Estimates from a network trained on simulations for known or invented materials.

| Compound | Method | Remark | per-atom formation energy [eV atom⁻¹] |
|---|---|---|---|
| melt-quenched amorphous (SiO$_{2}$)$_{0.56}$(ZrO$_{2}$)$_{0.44}$ | ML-r²SCAN+rVV10 | a learned potential made the glass | -3.2 |
| melt-quenched amorphous Ge$_{29}$As$_{12}$Sb$_{17}$Se$_{42}$ | ML-r²SCAN+rVV10 | a learned potential made the glass | -0.1 |
| amorphous Al39Hf39Zr22 oxynitride with 44% N | ML-r²SCAN+rVV10 | a learned potential made the glass | -2.6 |
| melt-quenched amorphous Hf$_{10}$Mn$_{6}$B$_{84}$ | ML-r²SCAN | a learned potential made the glass | -0.2 |
| melt-quenched amorphous Zr$_{40}$B$_{43}$H$_{17}$ (density 1.544 g/cm³) | ML-r²SCAN+rVV10 | a learned potential made the glass | -0.4 |
| melt-quenched amorphous (WO$_{3}$)$_{0.58}$(SiO$_{2}$)$_{0.28}$(HfO$_{2}$)$_{0.14}$ | ML-r²SCAN+rVV10 | a learned potential made the glass | -2.6 |
| melt-quenched amorphous (In$_{2}$O$_{3}$)$_{0.79}$(La$_{2}$O$_{3}$)$_{0.21}$ | ML-r²SCAN+rVV10 | a learned potential made the glass | -2.2 |
| melt-quenched amorphous Sr$_{48}$C$_{52}$ (density 2.796 g/cm³) | ML-r²SCAN+rVV10 | a learned potential made the glass | -0.1 |
| a-Co$_{65}$Ge$_{11}$B$_{9}$P$_{15}$ | ML-r²SCAN | a learned potential made the glass | -0.1 |
| amorphous Si84Nb16 oxynitride with 18% N | ML-r²SCAN+rVV10 | a learned potential made the glass | -2.5 |
| melt-quenched amorphous (Al$_{2}$O$_{3}$)$_{0.786}$(TeO$_{2}$)$_{0.125}$(SiO$_{2}$)$_{0.089}$ | ML-r²SCAN+rVV10 | a learned potential made the glass | -3.1 |
| amorphous Fe67P13Mg20 | ML-r²SCAN | a learned potential made the glass | -0.1 |